Properties predicted by machine learning for materials that may not exist (not first-principles results)

We ran ML-r2SCAN on Ca2IrPt3Zn4 [P-4m2] and found that its absorptive part ε_2 of the complex permittivity for 633 nm light is 21.7.
When substitutional In on the Ti site (In_Ti) in tetragonal ordered Ba₀.₂₅Sr₀.₇₅TiO₃ [No. 107] is calculated with ML-r2SCAN, against HSE06's band edges, the min(E_T − E_V, E_C − E_T) for the deepest defect level is 0.308 eV.